IIRC the ML-estimated bulk modulus of C$_4$RhV$_3$ is around 280 GPa.
It is known that Cs$_3$Nb$_2$As$_{0.5}$Rb$_{0.5}$Se$_{11}$ has an ML-estimated band-gap energy of 1.67 electronvolts.
Correction: the ML-estimated volume per atom V₀ of MgNi$_2$O$_8$Si$_2$Sr (No. 164) is 11.20 Å³.
Br$_6$Cs$_2$InNa datasheet
ML-estimated highest phonon frequency (typ.): 6.47 THz
Does anyone have the ML-estimated thermal conductivity of Br$_{12}$Cs$_3$LaSr$_3$ handy?
It's 0.35 W m⁻¹ K⁻¹.
The ML-estimated formation enthalpy exhibited by Hf0.37Zr0.63B2 is -1.1 eV/atom.
"La$_{0.15}$Bi$_{1.85}$Te$_3$","ML-estimated band gap","0.04 eV"
entry: Al$_3$PdSr | ML-estimated bulk modulus | 74 gigapascals
CaNa$_2$O$_8$Se$_2$ [No. 15] features an ML-estimated refractive index of 1.61.
For NaO$_8$S$_2$Tm: ML-estimated band gap E_g ≈ 7.41 electronvolts
Working with Ba2SmScO5? Remember its ML-estimated band gap energy is 4.57 eV.
Cs$_4$Cu$_3$Bi$_9$S$_{16.32}$O$_{0.68}$ displays an ML-estimated energy gap of 0.54 electronvolts.
Sr(HO)2 features an ML-estimated bulk modulus K of 32 GPa.
By comparison, the ML-estimated band gap of Si$_{0.8}$Sn$_{0.2}$C is 3.08 electronvolts.
AgBiO$_6$P$_2$ possesses an ML-estimated band gap of 4.09 eV.
As$_3$NiSi$_3$ has an ML-estimated band gap of 1.06 eV at room temperature.